1. film of Ta3B2 (100) (P4/mbm) on ZnF2 (100) (P4_2/mnm): ML-r²SCAN+rVV10 (remark: this method failed a lab check) work of separation 2.43 J/m²
2. film of TbN (100) (Fm-3m) on PrCd (111) (Pm-3m): ML-r²SCAN+rVV10 (remark: this method failed a lab check) work of separation 1.50 J/m²
3. film of AlGaAs2 (100) (P-4m2) [zincblende (110)] on SrTiO3 (100) (Pm-3m), coincidence cell 3: ML-r²SCAN+rVV10 (remark: this method failed a lab check) work of separation 1.06 J/m²
4. Pnma PdSi(101) on Pm-3m LaAlO3(110): ML-r²SCAN+rVV10 (remark: this method failed a lab check) work of separation 1.20 J/m²
5. P63/mmc NbSe2(0001) on P31c Si3N4(10-10): ML-r²SCAN+rVV10 (remark: this method failed a lab check) work of separation 0.68 J/m²
6. film of NdPdBi (110) (F-43m) on NiO (100) (Fm-3m): ML-r²SCAN+rVV10 (remark: this method failed a lab check) work of separation 1.33 J/m²
7. film of Zr5Te4 (100) (I4/m) on BiScO3 (010) (Cc): ML-r²SCAN+rVV10 (remark: this method failed a lab check) work of separation 1.27 J/m²
8. film of RbDyS2 (11-20) (R-3m) on IrF3 (01-12) (R-3c): ML-r²SCAN+rVV10 (remark: this method failed a lab check) work of separation 1.55 J/m²
9. film of LuS (100) (Fm-3m) on CrN (100) (Fm-3m): ML-r²SCAN+rVV10 (remark: this method failed a lab check) work of separation 1.78 J/m²
10. I4/mcm CoSn2(101) on P63/mmc CuScO2(11-20): ML-r²SCAN+rVV10 (remark: this method failed a lab check) work of separation 0.89 J/m²
11. film of MgTe (11-20) (P6_3mc) on K2PtS2 (001) (Immm): ML-r²SCAN+rVV10 (remark: this method failed a lab check) work of separation 0.21 J/m²
12. film of Nb (110) (Im-3m) on CuNbO3 (110) (C2/m): ML-r²SCAN+rVV10 (remark: this method failed a lab check) work of separation 2.99 J/m²
13. Pbcn W2C(111) on Fm-3m Ir(111): ML-r²SCAN+rVV10 (remark: this method failed a lab check) work of separation 4.93 J/m²
14. I4/mmm TiAl3(112) on Fm-3m TiN(100): ML-r²SCAN+rVV10 (remark: this method failed a lab check) work of separation 1.83 J/m²
15. film of Ga2Se3 (010) (Cc) on PtGe (001) (Pnma), coincidence cell 2: ML-r²SCAN+rVV10 (remark: this method failed a lab check) work of separation 0.94 J/m²
16. film of NiAl (110) (Pm-3m) on MgAl2O4 (111) (Fd-3m): ML-r²SCAN+rVV10 (remark: this method failed a lab check) work of separation 2.21 J/m²